Surrogate-model predictions

Calculations on vanadium (V, which isn't a vacancy) on Si's site next to interstitial Cu in 4H-SiC (space group P63mc) with ML-HSE06 hybrid DFT yield a binding energy (positive if they attract) (vanadium_Si(-1) + Cu_i(-1) → vanadium_Si–Cu_i(-2)) of 0.51 eV.
With ML-HSE06 hybrid DFT, we obtain for a pair made of a scandium substitutional on zinc and a fluorine substitutional on sulfur in sphalerite (zinc sulfide) a binding energy (positive if they attract) (Fermi level at mid-gap) of -0.1 eV.
With ML-estimated HSE06 hybrid DFT, we obtain for a pair made of a vanadium interstitial and a scandium substitutional on lanthanum in A-lanthanum oxide a binding energy (positive if they attract) (Sc_La(0) + vanadium_i(+3) → Sc_La–vanadium_i(+3)) of 0.78 eV.
Calculations on interstitial F next to interstitial vanadium (V, which isn't a vacancy) in α-quartz SiO2 (space group P3221) with estimated HSE06 hybrid DFT yield a binding energy (positive if they attract) (F_i(-1) + vanadium_i(0) → F_i–vanadium_i(-1)) of 0.46 eV.
With surrogate HSE06 hybrid DFT, we obtain for a pair made of a calcium substitutional on zirconium and a barium substitutional on zirconium in monoclinic zirconia a binding energy (positive if they attract) (between neutral defects) of 1.46 eV.
With ML-predicted HSE06 hybrid DFT, we obtain for Mg on Be's site next to Ta on Be's site in wurtzite BeO (space group P63mc) a binding energy (positive if they attract) (Mg_Be(-1) + Ta_Be(-2) → Mg_Be–Ta_Be(-3)) of 0.82 eV.
With ML-HSE06 hybrid DFT, we obtain for a pair made of a zirconium-on-oxygen antisite defect and a lutetium substitutional on hafnium in HfZrO4 (HZO) (space group Pc, No. 7) (an ordered alloy) a binding energy (positive if they attract) (Lu_Hf(-1) + Zr_O(0) → Lu_Hf–Zr_O(-1)) of 0.28 eV.
With estimated HSE06 hybrid DFT, we obtain for a pair made of a cobalt interstitial and an aluminum substitutional on boron in h-boron nitride a binding energy (positive if they attract) (between neutral defects) of 1.9 eV.
With ML-HSE06 hybrid DFT, we obtain for a pair made of a potassium interstitial and silver on a lattice site in diamond cubic silicon (space group Fd-3m, No. 227) a binding energy (positive if they attract) (Ag_Si(-1) + K_i(+1) → Ag_Si–K_i(0)) of 0.84 eV.
With ML-HSE06 hybrid DFT, we obtain for a pair made of a hydrogen interstitial and a molybdenum substitutional on silicon in zircon (ZrSiO4) a binding energy (positive if they attract) (Mo_Si(+1) + H_i(+1) → Mo_Si–H_i(+2)) of -0.24 eV.
Calculations on Al on Sn's site next to P on O's site in alpha-SnO (space group P4/nmm) with ML-HSE06 hybrid DFT yield a binding energy (positive if they attract) (Al_Sn(+1) + P_O(-1) + h⁺ → Al_Sn–P_O(+1)) of 0.74 eV.
Calculations on C on Si's site next to Zr on Si's site in Si2N2O (space group Cmc21) with ML-HSE06 hybrid DFT yield a binding energy (positive if they attract) (between neutral defects) of 0.62 eV.